# Learned estimates of DFT results (not calculations)

Compound; Symmetry; Method; Lowest photon energy with direct absorption coefficient α_dir ≥ 1 μm⁻¹ [eV]
SrHgCu₂O₄; #139; ML-r²SCAN shifted to the HSE06 gap; 2.85
PaSe₂Br; #59; ML-r²SCAN+rVV10 shifted to the HSE06 gap; 1.68
Y₂HfTe₄S; #62; ML-r²SCAN+rVV10 shifted to the HSE06 gap; 1.23
Ba₂ScUO₆; #225; ML-r²SCAN+U shifted to the HSE06 gap; 5.42